These calculated values have been blurred a little, so none is exact.

Here the conduction band offset E$_{c}$(TiO$_{2}$) − E$_{c}$(ZrS$_{3}$) for the TiO$_{2}$(101) (I4$_{1}$/amd)/ZrS$_{3}$(001) (P2$_{1}$/m) interface is given by approximate r²SCAN+rVV10 with HSE06 band edges as about 0.48 eV.
System: the Sr$_{3}$SiO(100) (Pnma)/ZrO$_{2}$(110) (Fm-3m) interface; functional: approximate r²SCAN+rVV10 with HSE06 band edges; conduction band offset E$_{c}$(Sr$_{3}$SiO) − E$_{c}$(ZrO$_{2}$): -0.16 eV.
Approximate r²SCAN+rVV10 with HSE06 band edges conduction band offset E$_{c}$(Ta$_{2}$O$_{5}$) − E$_{c}$(FeSe$_{2}$) for C2/c Ta2O5(100) on Pnnm FeSe2(010): -0.16 eV.
We report the approximate r²SCAN+rVV10 with HSE06 band edges conduction band offset E$_{c}$(MoS$_{2}$) − E$_{c}$(GeTe) for the MoS$_{2}$(0001) (P6$_{3}$/mmc)/GeTe(111) (Fm-3m) interface as about -0.3 eV.
For the conduction band offset E$_{c}$(MgGeO$_{3}$) − E$_{c}$(SiC) for the MgGeO$_{3}$(110) (C2/c)/SiC(110) (F-43m) interface, the approximate r²SCAN+rVV10 with HSE06 band edges value is 0.25 eV.
Method: approximate r²SCAN+rVV10 with HSE06 band edges; property: conduction band offset E$_{c}$(Si$_{3}$N$_{4}$) − E$_{c}$(SrTiO$_{3}$); structure: the Si$_{3}$N$_{4}$(10-10) (P31c)/SrTiO$_{3}$(110) (Pm-3m) interface; value: 4.67 eV.
The approximate r²SCAN+rVV10 with HSE06 band edges functional places the conduction band offset E$_{c}$(CaTe) − E$_{c}$(Cu$_{2}$HgSiTe$_{4}$) for the CaTe(100) (Fm-3m)/Cu$_{2}$HgSiTe$_{4}$(001) (I-42m) interface at 1.4 eV.
Question: For the WS$_{2}$(0001) (P6$_{3}$/mmc)/PbSe(111) (Fm-3m) interface, what is the conduction band offset E$_{c}$(WS$_{2}$) − E$_{c}$(PbSe) in approximate r²SCAN+rVV10 with HSE06 band edges? Answer: 0.9 eV.
